Properties predicted by machine learning.

[ML-r2SCAN+rVV10] Bi₂In₄S₉(001) covered by Ni₃Sn₄(001), fit 2 (remark: this method failed a lab check): work of separation (WoS) = 0.99 J/m²
[ML-HSE06+SOC] In0.625Ga0.375As0.6875P0.3125/GaAs0.5Sb0.5 on GaSb(001) (remark: this method failed a lab check): electron barrier from In₀.₆₂₅Ga₀.₃₇₅As₀.₆₈₇₅P₀.₃₁₂₅ into GaAs₀.₅Sb₀.₅ = 0.27 eV